MnLaTeO<sub>6</sub> (space group No. 15); ML-r²SCAN+U and HSE06; high-frequency dielectric constant ε<sub>∞</sub> 3.87
W host with Nb solute at T = 650 K; ML-r2SCAN; Gibbs free energy of grain boundary segregation -0.32 eV
YCr(BO3)2 (space group R-3); ML-r²SCAN+U; bulk elastic modulus 175 GPa
NiCu<sub>8</sub>Ga<sub>6</sub>Al<sub>3</sub> (space group No. 131); ML-PBEsol; E<sub>form</sub> -0.17 eV atom⁻¹
C<sub>9</sub>H<sub>9</sub>ClAs<sub>4</sub>O (space group No. 42); ML-r²SCAN+rVV10; effective mass of a hole (m*<sub>h</sub>) 3.5 m_0
CdGeMoO<sub>6</sub> (space group No. 143); ML-r2SCAN; conduction-band effective mass 1.30 m_0
SnIn<sub>6</sub>Ge<sub>3</sub>S<sub>4</sub> (space group No. 187); ML-r2SCAN (remark: without LO-TO splitting); highest-frequency Γ mode without LO–TO splitting 282 1/cm
Al<sub>5</sub>NiO<sub>9</sub> (space group No. 9); ML-r²SCAN+U; bulk elastic modulus 242 GPa
Ir<sub>10</sub>Al<sub>5</sub>TiBa (space group No. 123); ML-r2SCAN; plasma frequency 4.20 eV
Be<sub>4</sub>Mg<sub>2</sub>Te<sub>3</sub>Se<sub>3</sub> (space group No. 115); ML-r2SCAN; isotopically pure average lattice thermal conductivity at 300 K (r2SCAN, BTE) 23.3 W/mK
Cr (space group No. 229), isolated Te solute atom; ML-r2SCAN; ΔH<sub>sol</sub> (elemental solute reference) 2.24 eV
Pd2As on c-BN(001); ML-r²SCAN with HSE06 band edges (remark: this method failed a lab check); electron barrier height 3.48 eV
Y6CoCu2 (space group P21/c); ML-r2SCAN; E<sub>form</sub> -0.09 eV atom⁻¹
CsSi<sub>3</sub>As<sub>3</sub> (space group No. 55), temperature: 300; ML-r2SCAN; isotopically pure average lattice thermal conductivity at 300 K (r2SCAN, BTE) 2.31 W/mK
TiSe/α-Ga<sub>2</sub>O<sub>3</sub> (11-20) Schottky junction; ML-r²SCAN with HSE06 band edges (remark: this method failed a lab check); electron barrier height 0.21 eV
amorphous As47Sc40Ta13 oxynitride with 23% N; ML-r2SCAN (remark: a learned potential made the glass); formation energy -2.32 eV atom⁻¹
amorphous Si21Sb9Se70; ML-r²SCAN+rVV10 (remark: a learned potential made the glass); modulus of elasticity 13.1 GPa
Yb<sub>2</sub>DyO<sub>6</sub> (space group No. 2); ML-r²SCAN+U (remark: without LO-TO splitting); highest-frequency Γ mode without LO–TO splitting 906 1/cm
CrTi<sub>5</sub>Sb<sub>2</sub> (space group No. 140), (0 0 1)-oriented surface; ML-r2SCAN; surface energy σ 1.38 J m⁻²
Ba<sub>2</sub>Mg<sub>2</sub>Sc<sub>2</sub>As<sub>3</sub>Au<sub>3</sub> (space group No. 12); ML-r2SCAN; electrical resistivity at 300 K 74 μΩ cm
amorphous Si52Co31Al17 oxide; ML-r2SCAN (remark: a learned potential made the glass); static relative permittivity ε<sub>r</sub> 6.02
ML h-BN/1T-TaS<sub>2</sub> interface; ML-r²SCAN+rVV10 with HSE06 band edges (remark: this method failed a lab check); electron barrier height 3.93 eV
Fd-3m TiW (100) [bcc (100)] on top of R-3c GaBO<sub>3</sub> (10-11); ML-r²SCAN+rVV10 with HSE06 band edges (remark: this method failed a lab check); electron barrier height 1.51 eV
SnZnF<sub>6</sub> (space group No. 148), (11-20)-oriented surface, from the bulk band edges; ML-r2SCAN; IP 10.77 eV